Machine-learning estimates, not calculations

[estimated HSE] hexagonal GaN, K on the Ga site next to Cd on the Ga site (remark: shallow levels aren't counted): (1+/0) defect level above the top of the valence band = 0.37 eV
[surrogate HSE] SiC [F-43m, #216], Zn interstitial migration, 3C, q=0: migration barrier = 1.54 eV